Surrogate-model predictions

Formula & Space group & Case & Functional & Remark & Result \\
\hline
2H-WS$_{2}$ & - & defect pair of the Cr interstitial and W-site Al & estimated HSE06 & shallow levels aren't counted & (−/0) level relative to the valence band maximum 0.4 eV \\
α-Al$_{2}$O$_{3}$ & R-3c & defect pair of O-site Ga and Al-site Cu & ML-estimated HSE06 & shallow levels aren't counted & (2−/−) level relative to the valence band maximum 5.06 eV \\
m-ZrO$_{2}$ & - & defect pair of O-site Cl and Zr-site Ba & estimated HSE06 & shallow levels aren't counted & (−/+) level relative to the valence band maximum 1.47 eV \\
HfSiO$_{4}$ & I4$_{1}$/amd & defect pair of a Si vacancy and Si-site Sb & ML-predicted HSE06 & shallow levels aren't counted & (3−/0) level relative to the valence band maximum 2.81 eV \\
ceria (CeO$_{2}$) & Fm-3m & defect pair of an O vacancy and Ce-site Sn & ML-predicted HSE06 & shallow levels aren't counted & (0/2+) level relative to the valence band maximum 2.68 eV \\
beta-Ga2O3 & C2/m & interstitial Co next to interstitial Ni & surrogate HSE06 & shallow levels aren't counted & (+/2+) level relative to the valence band maximum 2.84 eV \\
monoclinic HfO2 & P21/c & interstitial Be next to interstitial Ni & estimated HSE06 & shallow levels aren't counted & (3+/4+) level relative to the valence band maximum 1.86 eV \\
wurtzite GaN & - & defect pair of the Cl interstitial and Ga-site Mg & ML-estimated HSE06 & shallow levels aren't counted & (−/0) level relative to the valence band maximum 2.88 eV \\
wurtzite BeO & P6$_{3}$mc & defect pair of Be-site In and O-site I & ML-HSE06 & shallow levels aren't counted & (0/2+) level relative to the valence band maximum 6.11 eV \\
h-BN & P63/mmc & F on N's site next to K on B's site & estimated HSE06 & shallow levels aren't counted & (2−/−) level relative to the valence band maximum 4.85 eV \\
quartz (SiO$_{2}$) & P3$_{2}$21 & defect pair of the Cu interstitial and Si-site Na & estimated HSE06 & shallow levels aren't counted & (−/0) level relative to the valence band maximum 2.73 eV \\
4H-SiC & P6$_{3}$mc & defect pair of the Ni interstitial and C-site vanadium & ML-predicted HSE06 & shallow levels aren't counted & (−/0) level relative to the valence band maximum 2.62 eV \\
zinc-blende ZnSe & F-43m & In on Zn's site next to Si on Zn's site & ML-HSE06 & shallow levels aren't counted & (+/3+) level relative to the valence band maximum 1.59 eV \\
ordered Hf$_{0.5}$Zr$_{0.5}$O$_{2}$ & Pc & defect pair of Zr-site Y and O-site As, an ordered alloy & estimated HSE06 & shallow levels aren't counted & (4+/6+) level relative to the valence band maximum 1.22 eV \\
bixbyite In2O3 & Ia-3 & Cl on O's site next to a vacancy of In & ML-predicted HSE06 & shallow levels aren't counted & (0/+) level relative to the valence band maximum 1.78 eV \\
wurtzite AlN & P63mc & Fe on Al's site next to O on N's site & surrogate HSE06 & shallow levels aren't counted & (2−/0) level relative to the valence band maximum 5.42 eV \\
Si$_{2}$N$_{2}$O & Cmc2$_{1}$ & defect pair of an O interstitial and N-site F & ML-HSE06 & shallow levels aren't counted & (0/+) level relative to the valence band maximum 1.6 eV \\
α-SnO & P4/nmm & defect pair of Sn-site Sr and Sn-site Na & surrogate HSE06 & shallow levels aren't counted & (−/0) level relative to the valence band maximum 0.16 eV \\
diamond-cubic Ge & Fd-3m & defect pair of substitutional S and substitutional P & ML-HSE06 & shallow levels aren't counted & (−/+) level relative to the valence band maximum 0.74 eV \\
zinc-blende InP & F-43m & defect pair of In-site Sr and In-site Cd & estimated HSE06 & shallow levels aren't counted & (2−/0) level relative to the valence band maximum 0.41 eV \\
c-Si & - & defect pair of the Cl interstitial and substitutional Pd & ML-predicted HSE06 & shallow levels aren't counted & (0/+) level relative to the valence band maximum 0.58 eV \\
rutile TiO$_{2}$ & - & defect pair of O-site P and Ti-site Mn & surrogate HSE06 & shallow levels aren't counted & (7+/8+) level relative to the valence band maximum 0.56 eV \\